Estimates, from a fitted model

Columns: ML-estimated c-axis lattice constant [Å]; ML-estimated formation enthalpy [eV/atom]; ML-estimated Debye temperature [K]
DySn2Ni5 (No. 139), 8.8, -0.43, 298
Na3EuSi2O7 (No. 193), 9.2, -2.9, 444
TlC(SN)4 (No. 88), 8.6, 0.44, 163
Ca3BaNb2O9 (P-3m1), 9.9, -3.2, 451
ScP2LaO8 (No. 141), 7.4, -3.4, 538
Cs3ErSe3O12 (No. 161), 13.6, -1.7, 215
PrZn2Ge2N (No. 123), 8.5, -0.51, 325
CsScI3 (I4/mmm), 10.6, -1.6, 116
Cs3BeBr5 (No. 140), 13.1, -1.9, 122
Li8Zn2Sn3 (No. 161), 18.4, -0.36, 338
Ba4SrMn2O9 (No. 150), 11.4, -2.7, 335
TaAs0.81S0.104O0.026 (No. 189), 5.7, -0.63, 307
Na3AsH6O7 (No. 146), 9.3, -1.4, 395
FeKTe2 (P-42c), 8.3, -0.58, 155
Sr3ZrBi5 (No. 193), 7.0, -0.8, 159
Rb2H4Co2O5 (No. 136), 6.1, -1.3, 281
Mn4FeGeB2 (I4/mcm), 9.6, -0.31, 526
Ba3DyZn2O9 (P63/mmc), 13.4, -2.4, 337
K2RhC2 (No. 164), 5.5, 0.01, 249
K2PdN2 (No. 164), 7.1, -0.20, 268
TbSc4P2 (P42/mnm), 6.8, -1.0, 372
Ti2Rh0.25Al0.75C (No. 194), 16.8, -0.80, 643
CCa2F3Sm3 (No. 146), 12.7, -2.2, 297
ScFeAsO (P4/nmm), 8.4, -1.8, 365
Lu2Ru14B (No. 136), 4.83, -0.08, 357
Pr2PdC2 (No. 164), 8.5, -0.54, 271
NaCeTe2 (No. 166), 19.4, -1.6, 172
Fe5Si0.83Ni0.17O2 (No. 140), 9.5, -0.9, 447
Hf0.852Al0.7328Pd0.232Se0.1832 (No. 123), 6.2, -0.76, 318
Ag2SiTeO6 (No. 146), 11.7, -1.4, 305
MnAl4O4 (No. 140), 10.8, -2.5, 639
KAg7O4 (No. 85), 6.7, -0.35, 167